Estimates, from a fitted model

# ML-estimated energy of formation [eV/atom]; ML-estimated compression modulus [GPa]
HoIn2, -0.55 64
MgIr, -0.31 156
Co16O7 [I-43m], -0.65 163
Na6H6C10S5O16, -1.16 22.9
BiS0.9Se0.1I, -0.40 23.6
RbNdF4 [P-6], -3.97 56
ZrH1.8032F0.1568, -0.74 111
tetragonal NiB12 [I4/mmm, No. 139], -0.09 217